ReSi on H-terminated diamond(100) by ML-r²SCAN -> specific interfacial energy 2.30 J/m²
film of face-centered cubic Al(100) on orthorhombic Cu$_2$GeTe$_3$(010), lattice match 2 by ML-r2SCAN+rVV10 (remark: this method failed a lab check) -> work of separation per unit area 0.88 J/m²
AuInAl (F$\bar{4}$3m, no. 216) by ML-GGA-PBEsol -> ΔH$_f$ -0.30 eV atom⁻¹
InSe monolayer supported on VS$_2$ by ML-r2SCAN+rVV10 with HSE06 band edges (remark: this method failed a lab check) -> Schottky barrier Φ$_n$ 1.40 eV